Neural-network predictions (not first-principles results)

Q: What does ML-r2SCAN and r2SCAN+rVV10 give for hexagonal calcium lead phosphide CaPb2P2 (No. 194)?
A: The static dielectric constant ε_0 is 20.6.